Approximate values: calculated results with some random noise added.

Property: segregation energy per defect; system: a (101̄1) GB in Ru with S substituting for Ru at the site of small Voronoi volume; approximate r2SCAN (Ansatz, relaxing) value: -1.5 eV.
Approximate r2SCAN meta-GGA puts the transition level above valence band (+1/0) for a Ga–H defect pair (Ga_Si–Hᵢ) in alpha-quartz SiO₂ at -0.5 eV.
Here the binding energy (positive if they attract) (between neutral defects) for a Mo–vacancy defect pair (Mo_In–v_In) in cubic In₂O₃ is given by approximate HSE06 hybrid DFT as 3.8 eV.
The approximate HSE06 hybrid DFT number for the migration barrier (in all three dimensions) of Ga diffusing interstitially in Ge (q = +1) is about 1.20 eV.
The approximate r2SCAN+rVV10 with HSE06 band edges value of the electron barrier from the lower sheet into the upper for a bilayer with BiOCl on top of WSSe is about -1.86 eV.
The approximate r2SCAN meta-GGA data give the lowest energy found relative to the nearest pair (charge -2, 3.98 Å apart) for a Ti–vacancy defect pair (Ti_Mo–v_S) in 2H-MoS₂ as 0.26 eV.
What does approximate r2SCAN meta-GGA give for the solute-vacancy binding energy (positive if they attract) of v_Au-mediated Ag_Au diffusion in Au? -0.03 eV.
Applied to the SiO₂(101) [I4̄2d]/hexagonal MoSe₂(0001) heterojunction, approximate r2SCAN+rVV10 with HSE06 band edges gives the valence offset (film less substrate) as -4.02 eV.
Within approximate r2SCAN meta-GGA, the upper bound on the migration barrier (in all three dimensions) for v_Ni-mediated Cr_Ni diffusion in orthorhombic NiSi (Pnma, #62) comes to about 2.57 eV.
